Predictions of a model fitted to DFT for real and hypothetical materials (not first-principles results):

ML-r²SCAN+rVV10 predicts that 1L-BiOI on a Ga(010) electrode has a unrelaxed work of separation of 0.26 J/m².
ML-r²SCAN and r²SCAN+rVV10 gives ordered BeSe0.75S0.25 (space group P-4m2) a static permittivity of 7.5.
ML-r²SCAN+rVV10 predicts that Pnma Ni2Si(100) on Fm-3m NaCl(100) (remark: this method failed a lab check) has a work of separation of 0.70 J/m².
ML-r2SCAN gives CeNi3In6 (space group Pmmn) a bulk modulus of 88 GPa.
ML-r²SCAN+rVV10 gives bilayer TaSe2I2 (remark: this method failed a lab check) a work of separation of 0.233 J/m².
ML-r²SCAN+rVV10 predicts that (GeO2)0.378(ZnO)0.367(WO3)0.235(Al2O3)0.02 glass (remark: a learned potential made the glass) has a Young's modulus of 58 GPa.
ML-r²SCAN+U gives AlCrCuAgO7 (space group P1) a bulk modulus of 116 GPa.
ML-r2SCAN gives Li11MgMo6O24 (space group P1) an electronic permittivity by r2SCAN of 3.28.